Learned estimates of DFT results for materials that may not exist

Ta2FePtSn2 (I-42d, tetragonal), vanadium-on-tin substitution
functional: ML-r2SCAN with HSE06 band edges
remark: further charges may be stable
(0/-) level's depth below the conduction band minimum: 0.79 eV

baghdadite (Ca3ZrSi2O9), cobalt-on-zirconium substitution (Co_Zr)
functional: ML-r2SCAN with HSE06 band edges
remark: further charges may be stable
(0/-) level's depth below the conduction band minimum: 4.57 eV

Rb2CdO2 (Pbcn, orthorhombic), cadmium antisite on the rubidium site (Cd_Rb)
functional: ML-r2SCAN with HSE06 band edges
remark: further charges may be stable
(0/-) level's depth below the conduction band minimum: 0.16 eV

BaMgO2 (Cmcm, orthorhombic), nitrogen-on-oxygen substitution (N_O)
functional: ML-HSE06
remark: further charges may be stable
(0/-) level's depth below the conduction band minimum: 2.17 eV

CuSr2AlSe4 (I-42m), Cu vacancy
functional: ML-r2SCAN with HSE06 band edges
remark: further charges may be stable
(0/-) level's depth below the conduction band minimum: 2.33 eV

Cd3Te2Se (Cc, monoclinic), oxygen-on-tellurium substitution (O_Te)
functional: ML-HSE06
remark: further charges may be stable
(0/-) level's depth below the conduction band minimum: 0.01 eV

Na2HgSnSe2S2 (C2, monoclinic), chlorine-on-sulfur substitution (Cl_S)
functional: ML-r2SCAN with HSE06 band edges
remark: further charges may be stable
(0/-) level's depth below the conduction band minimum: 0.41 eV

ScAuSn (F-43m, cubic), interstitial hydrogen (H_i)
functional: ML-DD-RSH-CAM
remark: further charges may be stable
(0/-) level's depth below the conduction band minimum: 0.18 eV